Estimated by a model fitted to DFT

Formula & Functional & Remark & Result \\
\hline
tetragonal WB (001)/cubic CoAl (110) stack & surrogate r2SCAN+rVV10 & - & work per unit area to separate the interface into two free surfaces 4.3 J m-2 \\
tetragonal TiAl (001)/hexagonal Ta$_{2}$AlC (0001) stack & surrogate r2SCAN+rVV10 & - & work per unit area to separate the interface into two free surfaces 5.2 J m-2 \\
P63/mmc Ti(10-10) on I4/mmm La2O2Te(101) & surrogate r2SCAN+rVV10 & this method failed a lab check: work of separation & work per unit area to separate the interface into two free surfaces 1.4 J m-2 \\
cubic HfN (100)/hexagonal Ta$_{2}$GaC (0001) stack & surrogate r2SCAN+rVV10 & - & work per unit area to separate the interface into two free surfaces 3.1 J m-2 \\
monoclinic Pt$_{5}$Se$_{4}$ (001)/cubic SrPd$_{2}$ (110) stack & surrogate r2SCAN+rVV10 & - & work per unit area to separate the interface into two free surfaces 2 J m-2 \\
CuAu (101) on an OsO$_{2}$ (101) substrate & surrogate r2SCAN+rVV10 & this method has passed no lab check, and failed one on pairs that react & reversible work per unit area to separate the interface into two free surfaces 1.6 J m-2 \\
cubic Li$_{3}$Sb (111)/cubic GaN (110) stack & surrogate r2SCAN+rVV10 & - & work per unit area to separate the interface into two free surfaces 1.2 J m-2 \\
P-3m1 PtSe2(0001) on F-43m GaN(110) & surrogate r2SCAN+rVV10 & this method failed a lab check: work of separation & work per unit area to separate the interface into two free surfaces 0.5 J m-2 \\
tetragonal BiOBr (001)/cubic AgBr (100) stack & surrogate r2SCAN+rVV10 & - & work per unit area to separate the interface into two free surfaces 0.5 J m-2 \\
C2/m CuAl(001) on Fd-3m ZnGa2O4(111) & surrogate r2SCAN+rVV10 & this method failed a lab check: work of separation & work per unit area to separate the interface into two free surfaces 2.7 J m-2 \\
F-43m GaSb(111)B on R-3m RbLaS2(0001) & surrogate r2SCAN+rVV10 & - & work per unit area to separate the interface into two free surfaces 0.5 J m-2 \\
trigonal NiTe$_{2}$ (0001)/orthorhombic Cs$_{2}$S$_{3}$ (110) stack & surrogate r2SCAN+rVV10 & this method failed a lab check: work of separation & work per unit area to separate the interface into two free surfaces 0.3 J m-2 \\
bcc V (100)/orthorhombic AuSn$_{4}$ (001) stack & surrogate r2SCAN+rVV10 & - & work per unit area to separate the interface into two free surfaces 3 J m-2 \\
tetragonal PtS (101)/trigonal Pr$_{2}$O$_{2}$S (0001) stack & surrogate r2SCAN+rVV10 & - & work per unit area to separate the interface into two free surfaces 0.9 J m-2 \\
orthorhombic PtSi (101)/hexagonal Tc (10-10) stack & surrogate r2SCAN+rVV10 & - & work per unit area to separate the interface into two free surfaces 3.8 J m-2 \\
rhombohedral Ba$_{3}$As$_{2}$O$_{8}$ (0001)/orthorhombic ScAlN$_{2}$ (100) [wurtzite (11-20)] stack & surrogate r2SCAN+rVV10 & - & work per unit area to separate the interface into two free surfaces 0.9 J m-2 \\